At the ML-r2SCAN+rVV10 level, Al5C3N (0001) covered by Sm2O2Se (01-11) (remark: this method failed a lab check) shows a work of separation of 0.83 J/m².
According to ML-r2SCAN+rVV10, NdBO3 (100) covered by BiOBr (001), coincidence cell 2 (remark: this method failed a lab check) has a work of separation of 0.37 J/m².
At the ML-r2SCAN+rVV10 level, MgO (100) covered by TiNiSn (100) (remark: this method failed a lab check) shows a work of separation of 0.93 J/m².
At the ML-r2SCAN+rVV10 level, Ba2Bi2O5 (10-1) covered by TlErS2 (0001) (remark: this method failed a lab check) shows a work of separation of 0.40 J/m².
At the ML-r2SCAN+rVV10 level, Sr2GeSe4 (010) covered by PbS (110) (remark: this method failed a lab check) shows a work of separation of 0.64 J/m².
According to ML-r2SCAN+rVV10, RbO (001) covered by Na (110) (remark: this method failed a lab check) has a work of separation of 0.13 J/m².
At the ML-r2SCAN+rVV10 level, cubic C (100) covered by Cu2ZnGeS4 (001) (remark: this method failed a lab check) shows a work of separation of 1.41 J/m².
At the ML-r2SCAN+rVV10 level, InGaSb2 (100) [zincblende (110)] covered by HfSiS (001) (remark: this method failed a lab check) shows a work of separation of 0.27 J/m².